- Sr2Ca2P2O [I4/mmm, No. 139]: ML-r2SCAN+rVV10 and r2SCAN polaron effective mass mp* (holes) 0.93 m_e